# Properties predicted by machine learning

Task: estimate the ML-r2SCAN meta-GGA result for the (100) TiNbWZn surface in P4mm, no. 99.
Answer: work function 3.82 eV

Q: What does ML-r2SCAN+rVV10 give for Pt₂Te₃S in P6₃mc, no. 186?
A: The shear modulus is 26.0 GPa.